Predictions of a model fitted to DFT for real and hypothetical materials:

Compound & Space group & Case & Method & Remark & Result \\
\hline
RbHfF5 & Cmce & Ba on Rb's site & ML-HSE06 & further charges may be stable & (0/+1) defect level above the top of the valence band 7.97 eV \\
a-SiAlScYON (20.5 at.% Si, 8.1 at.% Al, 5.9 at.% Sc, 2.2 at.% Y, 59.5 at.% O and 3.8 at.% N) & - & - & ML-HSE06 & a learned potential made the glass & predicted energy gap including band tails 5.04 eV \\
SnCdCu₂S₄ & #121 & Cu_Cd–Cd_Cu double antisite, charge: 0 & ML-r2SCAN & - & formation energy of a pair of neighbouring anti-site defects 0.27 eV \\
Ag2SeS3 & Cc & (010) surface & ML-r2SCAN & - & ionization energy 5.63 eV \\
AlGeAs & #44 & Ge vacancy (V_Ge), growth conditions most conducive to defect formation & ML-r²SCAN with HSE06 band edges & further charges may be stable & formation energy for EF in the middle of the band gap 2.35 eV \\
Ti₃Th₁₀Hf₃Ca₁₆O₄₈ & #2 & - & ML-HSE06 & - & enthalpy of formation -3.44 eV atom⁻¹ \\
Rh4Ir7Ge6 & Im-3m & - & ML-PBEsol + spin-orbit coupling & - & electrical resistivity at 300 K 65 μΩ·cm \\
Al₀.₂₅Ga₀.₇₅N/In₀.₂₅Al₀.₇₅N, pseudomorphic on GaN(101̄0) & - & - & ML-HSE06 + spin-orbit coupling & this method failed a lab check & conduction band lineup (In₀.₂₅Al₀.₇₅N measured from Al₀.₂₅Ga₀.₇₅N) -0.21 eV \\